Estimated by a model fitted to DFT

Crystal, Space group, System, Theory, Result
beta-gallium(III) oxide, C2/m, lanthanum-hydrogen pair (La_Ga–H_i), ML-predicted HSE06 hybrid DFT, association energy (positive means attraction) for Fermi energy at the conduction band edge 0.18 eV
α-aluminum oxide, R-3c, chromium-oxygen pair (Cr_i–O_i), ML-predicted HSE06 hybrid DFT, association energy (positive means attraction) for (Cr_i–O_i) (q = +2) from Cr_i (q = +2) + O_i (q = 0) 0.71 eV
monoclinic hafnia, P21/c, iodine-tantalum pair (I_O–Ta_Hf), ML-predicted HSE06 hybrid DFT, association energy (positive means attraction) for (I_O–Ta_Hf) (q = +8) from I_O (q = +7) + Ta_Hf (q = +1) -1.25 eV
cubic diamond (carbon), -, oxygen-nitrogen pair (O_C–N_i), estimated HSE06 hybrid DFT, association energy (positive means attraction) for (O_C–N_i) (q = -1) from O_C (q = 0) + N_i (q = -1) 3.84 eV
4H-SiC, P63mc, Cl on Si's site next to Mg on Si's site, estimated HSE06 hybrid DFT, association energy (positive means attraction) for (Cl_Si–Mg_Si) (q = -1) from Cl_Si (q = +1) + Mg_Si (q = -2) 1.59 eV
BN, F-43m, W on B's site next to interstitial Li, surrogate HSE06 hybrid DFT, association energy (positive means attraction) for neutral pair from neutral constituents 2.97 eV
diamond cubic silicon, Fd-3m, carbon-cobalt pair (C_i–Co_i), ML-estimated HSE06 hybrid DFT, association energy (positive means attraction) for (C_i–Co_i) (q = +1) from C_i (q = 0) + Co_i (q = +1) 0.99 eV
wurtzite zinc oxide, P63mc, antimony-hydrogen pair (Sb_Zn–H_i), surrogate HSE06 hybrid DFT, association energy (positive means attraction) for (Sb_Zn–H_i) (q = 0) from Sb_Zn (q = +1) + H_i (q = +1) + 2 e⁻ 0.1 eV